Neural-network predictions (not first-principles results)

## SrSbF$_5$ in Pbcm
ML-r2SCAN+SOC results
VB spin splitting: 0.00 meV

## Na2La2PtO6 in C2
ML-r2SCAN results
electron density-of-states effective mass: 4.4 m_e

## MgAu2F8 in P4/mcc
ML-r2SCAN results
phonon contribution to the Helmholtz free energy (T = 1000 K): -292 meV atom⁻¹

## TiCu2Hg2H7Cl2O8 in P21/c, at 300 K
ML-r2SCAN+rVV10 results
κ$_{lat}$: 1.51 W/m·K